Estimated by a model fitted to DFT

crystal; functional; remark; result
In(001) deposited on MoP₂(111); ML-estimated r2SCAN+rVV10; -; separation work 1.6 J m-2
YNi₂(100) deposited on Y₂BiO₂(001); ML-estimated r2SCAN+rVV10; -; separation work 2.2 J m-2
TiGa₃(112) deposited on HoRh(110); ML-estimated r2SCAN+rVV10; -; separation work 2.7 J m-2
TiAl₃(001) deposited on Y₂C₃(100); ML-estimated r2SCAN+rVV10; -; separation work 2.6 J m-2
BaMoO₃(110) deposited on SnTe(110); ML-estimated r2SCAN+rVV10; this method failed a lab check: work of separation; separation work 0.6 J m-2
RbSmO₂(10-14) deposited on Cu₂SiSe₃(010); ML-estimated r2SCAN+rVV10; -; separation work 0.8 J m-2
C40-type TaSi₂(10−11)–Ru(0001) interface; ML-estimated r2SCAN+rVV10; this method has passed no lab check, and failed one on pairs that react; ideal work of separation (W_sep) 4.5 J m-2
P4/mbm YB4(001) on P4/nmm HfSiS(001); ML-estimated r2SCAN+rVV10; -; separation work 1.5 J m-2
PtCoO₂(01-12) deposited on Ta₂Te₃(20-1); ML-estimated r2SCAN+rVV10; -; separation work 0.8 J m-2
Pnma PdSi(111) on Fm-3m Ag(100); ML-estimated r2SCAN+rVV10; -; separation work 2 J m-2
LaPb₃(110) deposited on GaSb(110); ML-estimated r2SCAN+rVV10; this method failed a lab check: work of separation; separation work 1 J m-2
SrPd₅(10-10) deposited on LiF(100); ML-estimated r2SCAN+rVV10; this method failed a lab check: work of separation; separation work 0.5 J m-2
Pt₂B(0001) deposited on SrCuAs(0001); ML-estimated r2SCAN+rVV10; this method failed a lab check: work of separation; separation work 1.6 J m-2
Nb₃B₂(111) deposited on Bi(0001); ML-estimated r2SCAN+rVV10; -; separation work 2 J m-2
RbLuSe₂(10-14) deposited on SrIn₂P₂(10-10); ML-estimated r2SCAN+rVV10; -; separation work 0.5 J m-2
hexagonal CdSe(11-20) deposited on TlBiTe₂(0001); ML-estimated r2SCAN+rVV10; -; separation work 0.3 J m-2
Ca(110) deposited on Pd₃B(001); ML-estimated r2SCAN+rVV10; -; separation work 2.8 J m-2
RuO₂(110) deposited on HfSiO₄(100); ML-estimated r2SCAN+rVV10; this method failed a lab check: work of separation; separation work 0.9 J m-2
Ac(111) deposited on Pa(110); ML-estimated r2SCAN+rVV10; -; separation work 2 J m-2
K(110) deposited on LaCuO₂(01-12); ML-estimated r2SCAN+rVV10; this method failed a lab check: work of separation; separation work 0.5 J m-2
P63/mmc NiSb(10-10) on Pm-3m ZrRh3(100); ML-estimated r2SCAN+rVV10; -; separation work 3 J m-2
Fe2P-type Pd₂Si(10−11)–CuPd(110) interface; ML-estimated r2SCAN+rVV10; this method has passed no lab check, and failed one on pairs that react; ideal work of separation (W_sep) 3.1 J m-2
Pm-3m ScAl3(111) on P63/mmc MoSe2(0001); ML-estimated r2SCAN+rVV10; this method failed a lab check: work of separation; separation work 0.6 J m-2
Ni₃Sn₄(100) deposited on HfC(100); ML-estimated r2SCAN+rVV10; -; separation work 2.6 J m-2